# Learned estimates of DFT results

Calculations on Fr2NaCrH6 [P-3m1] with ML-r2SCAN shifted to the HSE06 gap yield a photon energy hν at the 10 per micron onset of direct absorption of 5.61 eV.

Calculations on In2CrSbSe6 [C2/c] with ML-r2SCAN+rVV10 shifted to the HSE06 gap yield a photon energy hν at the 10 per micron onset of direct absorption of 1.61 eV.

With ML-r2SCAN+rVV10 shifted to the HSE06 gap, we obtain for Rb3Ra2US6 [C2/m] a photon energy hν at the 10 per micron onset of direct absorption of 3.66 eV.

Calculations on GaSF [P3m1] with ML-r2SCAN+rVV10 shifted to the HSE06 gap yield a photon energy hν at the 10 per micron onset of direct absorption of 5.09 eV.

Calculations on RaTiIn3O7 [R3m] with ML-r2SCAN shifted to the HSE06 gap yield a photon energy hν at the 10 per micron onset of direct absorption of 2.09 eV.

With ML-r2SCAN+U shifted to the HSE06 gap, we obtain for SrCoP2O7 [P21/c] a photon energy hν at the 10 per micron onset of direct absorption of 6.84 eV.

With ML-r2SCAN+rVV10 shifted to the HSE06 gap, we obtain for Na6Mg4Ag2I9Br4Cl3 [Pmn21] a photon energy hν at the 10 per micron onset of direct absorption of 5.29 eV.

Calculations on Se30H28CuBr8O6S2 [P-1] with ML-r2SCAN+rVV10 shifted to the HSE06 gap yield a photon energy hν at the 10 per micron onset of direct absorption of 2.98 eV.

Calculations on Fr3IF2 [Cm] with ML-r2SCAN shifted to the HSE06 gap + spin-orbit coupling yield a photon energy hν at the 10 per micron onset of direct absorption of 5.40 eV.

With ML-r2SCAN+U shifted to the HSE06 gap, we obtain for LaMn3Rh4O12 [P-4] a photon energy hν at the 10 per micron onset of direct absorption of 2.35 eV.

With ML-r2SCAN shifted to the HSE06 gap, we obtain for ZnFeW2F12 [Pbcn] a photon energy hν at the 10 per micron onset of direct absorption of 4.27 eV.

With ML-r2SCAN shifted to the HSE06 gap + spin-orbit coupling, we obtain for Ag2BiClO6 [P21/c] a photon energy hν at the 10 per micron onset of direct absorption of 3.75 eV.